Machine-learning estimates, not calculations

{"compound": "monoclinic HfO2", "space_group": "P21/c", "system": "Ni on Hf's site next to interstitial N", "method": "ML-predicted HSE06", "binding energy of the +1 complex [eV]": 2.49}
{"compound": "SiC", "space_group": "F-43m", "system": "vacancy-mediated oxygen diffusion, 3C, on Si's site, paired with a vacancy of Si, charge 0", "method": "ML-predicted r2SCAN", "migration barrier [eV]": 6.71}